Surrogate-model predictions

CoAl(110) on MgF2(101) (rutile structure) / ML-predicted r2SCAN+rVV10 (remark: this method failed a lab check: a work of adhesion's change between two substrates) / work of interfacial separation per unit area: 0.6 J m⁻²